Estimates, from a fitted model

Columns: ML-estimated mean atomic volume [Å^3]; ML-estimated formation enthalpy [eV per atom]
NaUV5Ag12F: 17.27 -0.06
UAl2B2C: 12.26 -0.45
Th2Au17: 18.49 -0.31
PrThAs: 27.7 -1.1
U2Cr2Cl2O17 (P21/c): 16.53 -1.7
Cs2P3Se9Th: 31.2 -0.9
ThAs2O9: 16.33 -1.8
ThPbS3: 24.6 -1.5
Cs3PuHf4O16: 16.99 -2.8
UCo4Cu4: 12.80 -0.02
Cs2US2O10: 17.99 -2.3
ThCoGa: 19.27 -0.52
NpAgSO5 (P-1, triclinic): 14.69 -1.9
PuZn: 21.8 -0.31
U3Rh4Pb13: 24.5 -0.22
ThN2H4O9 (P-1, triclinic): 10.79 -1.2